Machine-learning estimates (not calculations)

We ran ML-r2SCAN+U+rVV10 and HSE06 on Ag<sub>2</sub>OF<sub>8</sub> [P1] and found that its high-frequency polarizability α<sub>∞</sub> is 17.6 Å³ per formula unit.
We ran ML-DFT (r2SCAN) on KYBeF<sub>6</sub> [P2<sub>1</sub>/m] and found that its high-frequency polarizability α<sub>∞</sub> is 7.6 Å³ per formula unit.
We ran ML-hybrid DFT (HSE06) on hafnium oxide phosphate [C2/m] and found that its high-frequency polarizability α<sub>∞</sub> is 16.1 Å³ per formula unit.
When BaSrLaH<sub>4</sub>Br<sub>3</sub> [Pc] is calculated with ML-hybrid DFT (HSE06), the high-frequency polarizability α<sub>∞</sub> is 22.5 Å³ per formula unit.
We ran ML-hybrid DFT (HSE06) on MgTa<sub>6</sub>O<sub>16</sub> [Pm] and found that its high-frequency polarizability α<sub>∞</sub> is 38.4 Å³ per formula unit.
When Ac<sub>14</sub>Eu<sub>7</sub>ZrCl<sub>7</sub>O<sub>31</sub> [P2<sub>1</sub>] is calculated with ML-hybrid DFT (HSE06), the high-frequency polarizability α<sub>∞</sub> is 85 Å³ per formula unit.
We ran ML-r2SCAN+U and HSE06 on tin(II) phosphate [P2<sub>1</sub>/c] and found that its high-frequency polarizability α<sub>∞</sub> is 22.3 Å³ per formula unit.
When Sr<sub>3</sub>Ir<sub>2</sub>O<sub>9</sub> [R-3c] is calculated with ML-r2SCAN and HSE06, the high-frequency polarizability α<sub>∞</sub> is 25.2 Å³ per formula unit.
When SrHf<sub>16</sub>P<sub>4</sub>Rh<sub>2</sub>O<sub>44</sub> [P4bm] is calculated with ML-DFT (r2SCAN), the high-frequency polarizability α<sub>∞</sub> is 60.2 Å³ per formula unit.
When BAlP<sub>2</sub> [P-4m2] is calculated with ML-r2SCAN and r2SCAN+rVV10, the high-frequency polarizability α<sub>∞</sub> is 10.0 Å³ per formula unit.
We ran ML-hybrid DFT (HSE06) on H<sub>5</sub>IO<sub>6</sub> [P2<sub>1</sub>/c] and found that its high-frequency polarizability α<sub>∞</sub> is 10.5 Å³ per formula unit.
We ran ML-hybrid DFT (HSE06) on Ba4Ti8AlO19F5 [P63/mmc] and found that its high-frequency polarizability α<sub>∞</sub> is 55.3 Å³ per formula unit.
We ran ML-hybrid DFT (HSE06) on Sr<sub>3</sub>HfTi<sub>2</sub>N<sub>6</sub> [C2/m] and found that its high-frequency polarizability α<sub>∞</sub> is 26.8 Å³ per formula unit.
When MgTa<sub>2</sub>Se<sub>4</sub> [Pnnm] is calculated with ML-hybrid DFT (HSE06), the high-frequency polarizability α<sub>∞</sub> is 26.6 Å³ per formula unit.
When strontium orthogermanate [P2<sub>1</sub>/c] is calculated with ML-DFT (r2SCAN), the high-frequency polarizability α<sub>∞</sub> is 10.5 Å³ per formula unit.
When potassium diselenide [P4<sub>2</sub>/mcm] is calculated with ML-r2SCAN and r2SCAN+rVV10, the high-frequency polarizability α<sub>∞</sub> is 11.3 Å³ per formula unit.
We ran ML-hybrid DFT (HSE06) on MgPtF<sub>6</sub> [R-3] and found that its high-frequency polarizability α<sub>∞</sub> is 7.6 Å³ per formula unit.
We ran ML-DFT (r2SCAN) on SrCaAs<sub>2</sub>O<sub>7</sub> [I-4] and found that its high-frequency polarizability α<sub>∞</sub> is 14.8 Å³ per formula unit.
When NaC<sub>3</sub>O<sub>3</sub>N<sub>3</sub>H<sub>3</sub>Br [R3m] is calculated with ML-r2SCAN and r2SCAN+rVV10, the high-frequency polarizability α<sub>∞</sub> is 14.7 Å³ per formula unit.
We ran ML-DFT (r2SCAN) on BaSrTa<sub>2</sub>O<sub>7</sub> [Immm] and found that its high-frequency polarizability α<sub>∞</sub> is 19.9 Å³ per formula unit.
When BaMgCdTe<sub>3</sub> [Cmcm] is calculated with ML-hybrid DFT (HSE06), the high-frequency polarizability α<sub>∞</sub> is 30.4 Å³ per formula unit.
We ran ML-r2SCAN and PBEsol+U on Sr2ZrTa2O9 [P1] and found that its high-frequency polarizability α<sub>∞</sub> is 24.8 Å³ per formula unit.
When Tm(H<sub>2</sub>PO<sub>2</sub>)<sub>3</sub> [C2/m] is calculated with ML-hybrid DFT (HSE06), the high-frequency polarizability α<sub>∞</sub> is 15.0 Å³ per formula unit.
We ran ML-DFT (r2SCAN) on AgRhSeS [Cc] and found that its high-frequency polarizability α<sub>∞</sub> is 15.2 Å³ per formula unit.
When BaCo<sub>3</sub>Ge<sub>2</sub>RuO<sub>12</sub> [C2] is calculated with ML-hybrid DFT (HSE06), the high-frequency polarizability α<sub>∞</sub> is 33.7 Å³ per formula unit.
We ran ML-hybrid DFT (HSE06) on YFeTe<sub>4</sub>Pb<sub>2</sub>O<sub>14</sub> [P-31c] and found that its high-frequency polarizability α<sub>∞</sub> is 42.7 Å³ per formula unit.
When Sr<sub>3</sub>As<sub>2</sub>Te<sub>2</sub>S<sub>4</sub> [R-3m] is calculated with ML-r2SCAN and r2SCAN+rVV10, the high-frequency polarizability α<sub>∞</sub> is 53.2 Å³ per formula unit.
When C<sub>13</sub>H<sub>16</sub>O<sub>2</sub> [P2<sub>1</sub>] is calculated with ML-hybrid DFT (HSE06), the high-frequency polarizability α<sub>∞</sub> is 20.8 Å³ per formula unit.
When kesterite-type Cu<sub>2</sub>MnGeS<sub>4</sub> is calculated with ML-hybrid DFT (HSE06), the high-frequency polarizability α<sub>∞</sub> is 24.1 Å³ per formula unit.
When Ho2GeRuO8 [C2] is calculated with ML-hybrid DFT (HSE06), the high-frequency polarizability α<sub>∞</sub> is 18.8 Å³ per formula unit.
When Ca<sub>2</sub>CeO<sub>4</sub> [Pbam] is calculated with ML-DFT (r2SCAN), the high-frequency polarizability α<sub>∞</sub> is 12.1 Å³ per formula unit.
When RaMoF<sub>6</sub> [P-1] is calculated with ML-hybrid DFT (HSE06), the high-frequency polarizability α<sub>∞</sub> is 9.5 Å³ per formula unit.